According to ML-r²SCAN, YScRu2 (space group Fm-3m) has a lightness in the CIE L*a*b* color space of 71.3.